Sb(0001) contact to monolayer MoSSe (Se side down); ML-r2SCAN+rVV10; unrelaxed work of separation: 0.24 J/m²